Estimates, from a fitted model

So the ML-estimated melting point T_m of F2 is 60.9 K.